Estimated by a model fitted to DFT

Formula	Functional	Remark	Work of separation W_sep [J/m²]
Th (100) on a Hf (0001) substrate	ML-predicted r2SCAN+rVV10	-	2.8
Sn (110) on a PbS (111) substrate	ML-predicted r2SCAN+rVV10	this method failed a lab check: work of separation	0.5